A fitted model's guesses for real and hypothetical materials (not first-principles results):

| crystal | functional | remark | εs |
|---|---|---|---|
| a-Hf0.72Zr0.21Al0.07O1.554N0.274 | ML-r²SCAN | a learned potential made the glass | 21.4 |